Surrogate-model predictions

1. m-HfO2, silver-on-hafnium substitution paired with a missing hafnium atom (AgHf–VHf): ML-estimated HSE06 pair binding energy (n-type limit, E_F = E_c, > 0 is attractive) -1.51 eV
2. 4H-SiC, zinc-on-silicon substitution paired with interstitial carbon (Zn_Si–C_i): surrogate HSE06 (remark: shallow levels aren't counted) (2+/1+) CTL above the VBM 0.41 eV